# Learned estimates of DFT results for real and hypothetical materials (not simulated directly)

crystal	space group	method	estimated band gap [eV]
Ca3Cd8Sc(PO4)8	P3	ML-PBE0	1.14
MnFe2S4	C2/m, no. 12	ML-HSE06	1.00